Task: estimate the ML-r²SCAN+rVV10 with HSE06 band edges result for tetragonal ZnSnP2 (110) on a cubic SiC2N4 (100) substrate.
Answer: ΔE_v (ZnSnP2 relative to SiC2N4) 1.6 eV

Task: estimate the ML-r²SCAN+rVV10 with HSE06 band edges result for cubic YMg (110) on a cubic CaS (100) substrate (remark: this method failed a lab check).
Answer: E_c − E_F at the interface 0.3 eV

Q: What does ML-r²SCAN give for Au2Ga on top of Si (001)?
A: The interfacial energy is 0.5 J m-2.

Q: What does ML-r²SCAN with HSE06 band edges give for bromine at the sulfur position (Br_S) in Ca2SiS4 [Pnma, orthorhombic] (remark: further charges may be stable)?
A: The (1+/0) donor level above the valence band is 2.9 eV.

Q: What does ML-r²SCAN+rVV10 with HSE06 band edges give for monoclinic Ta2Se3 (10-1) on an orthorhombic Ag2SeO4 (011) substrate (remark: this method failed a lab check)?
A: The E_c − E_F at the interface is 0.4 eV.

Q: What does ML-BEEF-vdW, on RPBE's structures give for the GdCr4Al8(101) surface [I4/mmm, tetragonal]?
A: The BEEF-vdW nitrogen adsorption energy E_ads is -1.5 eV.

Task: estimate the ML-HSE06 result for the Fe(SO3)F(001) surface [P21/c, monoclinic] (from the bulk band edges).
Answer: ionization potential (IP) 7.4 eV

Q: What does ML-r²SCAN give for Fe-P-Nb-Si metallic glass (29 at.% P, 10 at.% Nb and 7 at.% Si, balance Fe) (remark: a learned potential made the glass)?
A: The density is 6.7 g/cm3.

Q: What does ML-r²SCAN with HSE06 band edges give for ScAg on 6H-SiC(0001) (remark: this method failed a lab check)?
A: The E_c − E_F at the interface is 1.2 eV.

Q: What does ML-r²SCAN give for Mo4NbB5 [I4/mmm, tetragonal]?
A: The bulk modulus K is 314 GPa.

Task: estimate the ML-PBEsol result for the Pu4Tc(310) surface [I4/m, tetragonal].
Answer: specific surface energy 1.4 J m-2

Q: What does ML-r²SCAN give for amorphous calcium bismuth lead oxide (Bi/(Ca+Bi+Pb) = 0.19, Pb/(Ca+Bi+Pb) = 0.16) (remark: a learned potential made the glass)?
A: The static dielectric constant is 17.

Task: estimate the ML-r²SCAN+rVV10 with HSE06 band edges result for R-3m RbTbS2(0001) on R-3m RbErS2(0001) (remark: 4f levels left out).
Answer: ΔE_v (RbTbS2 relative to RbErS2) 0.0 eV

Q: What does ML-r²SCAN give for Mg5Sb4O15 [P1]?
A: The predicted band gap is 2.6 eV.

Q: What does ML-r²SCAN give for Ti3MoSc5 [P21/m, monoclinic]?
A: The ΔH_f is 0.0 eV per atom.

Task: estimate the ML-r²SCAN result for Pr2Nb6C7 [P-3m1, trigonal].
Answer: ΔH_f -0.5 eV per atom

Q: What does ML-HSE06 with spin–orbit coupling give for Al0.125Ga0.875P/GaP on In0.1875Al0.8125P(001) (remark: this method failed a lab check)?
A: The ΔE_c (GaP relative to Al0.125Ga0.875P) is 0.0 eV.

Q: What does ML-r²SCAN+rVV10 with HSE06 band edges give for cubic Pd (100) on a hexagonal InGaO3 (0001) substrate (remark: this method failed a lab check)?
A: The E_c − E_F at the interface is 0.5 eV.

Task: estimate the ML model of a dielectric-dependent hybrid with spin–orbit coupling result for AgTa0.75Sb0.25O3/LaAl0.25Lu0.75O3 on Y0.5Bi0.5Al0.5Lu0.5O3(001) (remark: this method failed a lab check).
Answer: ΔE_c (LaAl0.25Lu0.75O3 relative to AgTa0.75Sb0.25O3) 3.1 eV

Task: estimate the ML-r²SCAN+U result for Ba2V2MoWO11 [Pbcn] (remark: without LO-TO splitting).
Answer: maximum zone-center phonon frequency (no LO-TO splitting) 926 cm-1

Q: What does ML-r²SCAN give for TaCuZn [I4mm, tetragonal]?
A: The predicted band gap is 0.0 eV.

Q: What does ML-r²SCAN give for ordered Ag2Mg0.125Zn0.875SiSe4 [I-4, tetragonal]?
A: The average LTC at 300 K excluding isotope scattering, from r2SCAN Boltzmann transport calculations is 0.4 W m⁻¹ K⁻¹.

Q: What does ML-r²SCAN+rVV10 give for amorphous titanium lanthanum tantalum germanium oxide (La/(Ti+La+Ta+Ge) = 0.17, Ta/(Ti+La+Ta+Ge) = 0.14, Ge/(Ti+La+Ta+Ge) = 0.06) (remark: a learned potential made the glass)?
A: The ΔE_f is -3.3 eV per atom.

Q: What does ML-r²SCAN give for K2C2O4 [P21/c] (at 300 K)?
A: The isotopically pure κ_ph is 1.1 W m⁻¹ K⁻¹.